Values estimated by a neural network for possibly hypothetical materials.

monoclinic TiO2 in No. 12, interstitial H atom (H_i); ML-r²SCAN with HSE06 band edges (remark: further charges may be stable); (+1/0) donor level above the valence band: 3.92 eV
monolayer PdS2 in contact with Co(0001); ML-r²SCAN+rVV10 with HSE06 band edges (remark: this method failed a lab check); φBn: 0.76 eV